# Estimates from a network trained on simulations for real and hypothetical materials

Crystal & Space group & Method & Remark & Result \\
\hline
a-Al0.9Ba0.1O1.05N0.26/ML WSe2 insulator-semiconductor interface & - & ML-r2SCAN with hybrid band edges & a learned potential made the glass; this method failed a lab check & electron tunneling barrier 1.75 eV \\
amorphous Bi64Ca16B10Zn10 oxide & - & ML-r2SCAN with HSE06's shift & a learned potential made the glass; this method failed a lab check & estimated Eg (Tauc) 3.13 eV \\
tetragonal CdCeV2O8 (114) surface & I-4m2, tetragonal & ML-r²SCAN & - & E_vac − E_VBM 7.55 eV \\
amorphous titanium bismuth oxide (Ti0.77Bi0.23O1.885) & - & ML-r2SCAN+rVV10 & a learned potential made the glass & energy of formation ΔEf -2.92 eV per atom \\